Machine-learning estimates, not calculations

P63/mmc Cr2AlC(0001) on P42/mnm TaO2(100) / estimated r²SCAN+rVV10 / work of separation W_sep: 2.9 J/m^2